Th5Al2N2 in C2/m, no. 12 | ML-r2SCAN | free-carrier plasma frequency: 2.41 eV
Co2MnSi(110) (Fm-3m)/SnF3(110) (Fm-3m) | ML-r²SCAN+rVV10 (remark: this method failed a lab check) | work of separation (WoS): 0.87 J/m²
BaVTeO6 in P-31c, no. 163 | ML-r²SCAN+U and HSE06 | static relative permittivity: 12.6
TaVO5 in Pnma, no. 62 | ML-r²SCAN+U+rVV10 | modulus of rigidity: 46.4 GPa
lanthanum scandate (LaScO3) in C2/c, no. 15, one lanthanum and one scandium atom with their lattice sites swapped, charge: 0 | ML-r2SCAN | formation energy of a close antisite pair: 2.69 eV
Ga2TeS2 in I4_1md, no. 109, substitutional F impurity at the Te site (F_Te) | ML-DD-RSH-CAM (remark: further charges may be stable) | donor level (+/0) above Ev: 1.73 eV
Ag3AuDy2(SO4)6 in P-1, no. 2 | ML-r²SCAN, quasi-harmonic to first order | average linear CTE at 300 K (r2SCAN): 13.7 ×10⁻⁶ K⁻¹
Zn12Cd4Se4S3O9 in Pmn2_1, no. 31 | ML-HSEsol | static relative permittivity: 9.3
BaNi2P4 in Immm | ML-r2SCAN | electrical resistivity at 300 K: 24.0 μΩ-cm
Cu2VYO6 in Pnma, no. 62 | ML-r²SCAN+U | hole effective mass: 6.6 mₑ
zirconium (Zr) in P6/mmm, no. 191, dilute solid solution of cobalt | ML-r2SCAN | solution energy relative to the elemental solute: 0.89 eV
Zr18Sb2As4Se3 in C2/m, no. 12 | ML-r2SCAN | modulus of rigidity: 58 GPa
LaHfSc3CrB11 in C2 | ML-r2SCAN | heat of formation: -0.73 eV atom⁻¹
NiRuSi2 in P2_1/m, no. 11 | ML-PBEsol | electrical resistivity at 300 K: 26.7 μΩ-cm
BaMg3(CO3)4 in R32, no. 155, substitutional N impurity at the O site (N_O) | ML-r²SCAN with HSE06 band edges (remark: further charges may be stable) | acceptor level (0/−) above Ev: 2.76 eV
InSb2S4Cl in C2/m, no. 12, substitutional Sn impurity at the In site (Sn_In) | ML-r²SCAN+rVV10 with HSE06 band edges (remark: further charges may be stable) | donor level (+/0) above Ev: 1.68 eV